Calculated results with some random noise added

We ran approximate HSE06 on the (Hf_{La} + H_{i}) complex in hexagonal lanthanum oxide (P-3m1) (remark: a level of Hf_La–H_i(-1) may be missing; a level of Hf_La(0) may be missing) and found that its complex binding energy for Hf_{La}^× + H_{i}′ -> (Hf_{La}–H_{i})′ (energy cost of separating the pair) is -0.08 eV.
We ran approximate HSE06 on the (In_{Sn} + N_{O}) complex in α-tin monoxide (P4/nmm) and found that its complex binding energy for E_F at the VBM (energy cost of separating the pair) is 0.01 eV.
We ran approximate HSE06 on the (N_{O} + Si_{Hf}) complex in HZO (HfZrO4) (Pc) (long-range-ordered alloy) and found that its complex binding energy for neutral defects (energy cost of separating the pair) is 0.55 eV.
We ran approximate HSE06 on S on As's site next to a vacancy of As in zinc-blende GaAs (F-43m) (remark: S_As–v_As(-1) can rearrange into a lower defect; the host may rearrange around S_As–v_As(-1); S_As–v_As can rearrange into a lower defect; v_As can rearrange into a lower defect) and found that its complex binding energy for S_{As}^• + V_{As}′ + e⁻ -> (S_{As}–V_{As})′ (energy cost of separating the pair) is 0.38 eV.
When the (P_{Si} + Ti_{Si}) complex in beta-silicon nitride is calculated with approximate HSE06, the complex binding energy for E_F at midgap (energy cost of separating the pair) is 0.07 eV.
We ran approximate HSE06 on the (Ca_{Hf} + Ca_{Hf}) complex in monoclinic hafnium oxide (P21/c) and found that its complex binding energy for E_F at the CBM (energy cost of separating the pair) is -0.63 eV.
We ran approximate HSE06 on the (Mg_{Si} + V_{C}) complex in 4H-silicon carbide (P63mc) and found that its complex binding energy for E_F at the CBM (energy cost of separating the pair) is 0.5 eV.
We ran approximate HSE06 on the (Si_{Y} + O_{i}) complex in cubic yttrium oxide and found that its complex binding energy for Si_{Y}^• + O_{i}^× -> (Si_{Y}–O_{i})^• (energy cost of separating the pair) is 0.44 eV.
When the (Hf_{Ga} + S_{O}) complex in β-gallium oxide (C2/m) is calculated with approximate HSE06, the complex binding energy for E_F at the CBM (energy cost of separating the pair) is -0.11 eV.
We ran approximate HSE06 on Mg on Ga's site next to O on P's site in zinc-blende GaP (F-43m) and found that its complex binding energy for E_F at midgap (energy cost of separating the pair) is 1.47 eV.
We ran approximate HSE06 on N on O's site next to a vacancy of La in rhombohedral LaAlO3 (R-3c) and found that its complex binding energy for N_{O}^× + V_{La}′′′ -> (N_{O}–V_{La})′′′ (energy cost of separating the pair) is -0.33 eV.
When Cl on Te's site next to N on Te's site in ZnTe (F-43m) is calculated with approximate HSE06, the complex binding energy for E_F at the VBM (energy cost of separating the pair) is 0.63 eV.
When Hf on Zr's site next to Sc on Zr's site in monoclinic ZrO2 (P21/c) is calculated with approximate HSE06, the complex binding energy for Hf_{Zr}^× + Sc_{Zr}′ -> (Hf_{Zr}–Sc_{Zr})′ (energy cost of separating the pair) is 0.16 eV.
We ran approximate HSE06 on the (Ca_{Al} + V_{O}) complex in α-alumina (R-3c) and found that its complex binding energy for Ca_{Al}′ + V_{O}^• -> (Ca_{Al}–V_{O})^× (energy cost of separating the pair) is 1.59 eV.
When Ga on Zn's site next to a vacancy of Zn in InGaZnO4 (P2/m) (an ordered alloy) is calculated with approximate HSE06 (remark: the host may rearrange around Ga_Zn–v_Zn(+2); a lower state of Ga_Zn–v_Zn(+2) may be missing; the host may rearrange around v_Zn(+1); a lower state of v_Zn(+1) may be missing), the complex binding energy for E_F at the VBM (energy cost of separating the pair) is -0.12 eV.
When the (C_{Si} + Hf_{Si}) complex in quartz (silica) (P3221) is calculated with approximate HSE06 (remark: C_Si–Hf_Si can rearrange into a lower defect), the complex binding energy for C_{Si}^• + Hf_{Si}^× -> (C_{Si}–Hf_{Si})^• (energy cost of separating the pair) is 0.68 eV.
We ran approximate HSE06 on the (Bi_{Ge} + C_{Ge}) complex in germanium (Ge) and found that its complex binding energy for E_F at the CBM (energy cost of separating the pair) is 0.58 eV.
When the (Se_{Si} + F_{i}) complex in silicon (Si) is calculated with approximate HSE06, the complex binding energy for neutral defects (energy cost of separating the pair) is 2.19 eV.
When the (In_{Zn} + N_{Se}) complex in zinc selenide (ZnSe) is calculated with approximate HSE06, the complex binding energy for neutral defects (energy cost of separating the pair) is 2.63 eV.
We ran approximate HSE06 on Si on Ga's site next to Si on In's site in CuAu-I ordered InGaAs2 (P-4m2) (an ordered alloy) (remark: Si_Ga–Si_In(+2) can rearrange into a lower defect) and found that its complex binding energy for E_F at the VBM (energy cost of separating the pair) is -0.19 eV.
We ran approximate HSE06 on the (N_{O} + S_{O}) complex in zinc oxide (ZnO) (remark: N_O–S_O(+4) may not be converged; N_O–S_O can rearrange into a lower defect; the host may rearrange around N_O(+3)) and found that its complex binding energy for N_{O}^••• + S_{O}^× + h⁺ -> (N_{O}–S_{O})^•••• (energy cost of separating the pair) is 0.98 eV.
We ran approximate HSE06 on the (Sn_{Ga} + V_{N}) complex in gallium nitride (GaN) and found that its complex binding energy for Sn_{Ga}^• + V_{N}′ -> (Sn_{Ga}–V_{N})^× (energy cost of separating the pair) is 1.47 eV.
When B on C's site next to S on C's site in C (Fd-3m) is calculated with approximate HSE06, the complex binding energy for B_{C}′ + S_{C}^• -> (B_{C}–S_{C})^× (energy cost of separating the pair) is 2.61 eV.
We ran approximate HSE06 on the (La_{Ca} + O_{F}) complex in fluorite calcium fluoride (remark: the host may rearrange around La_Ca–O_F(-2); the host may rearrange around La_Ca(-1)) and found that its complex binding energy for La_{Ca}′ + O_{F}′ -> (La_{Ca}–O_{F})′′ (energy cost of separating the pair) is 0.27 eV.